Surrogate-model predictions

{"formula": "WSe2", "sg": "P63/mmc", "case": "interstitial Ti diffusion, bulk 2H, charge 0", "xc": "ML-estimated HSE06", "long-range migration barrier [eV]": 1.35}
{"formula": "MgO", "sg": "Fm-3m", "case": "Co on interstitial sites with charge +3, rock-salt", "xc": "ML-r2SCAN", "migration enthalpy [eV]": 0.93}